# Estimates from a network trained on simulations (not calculations)

ScGaN2 (space group Pmc21), N migration by the interstitial mechanism, path: the easiest / ML-r²SCAN on a learned potential's paths / diffusion barrier: 1.25 eV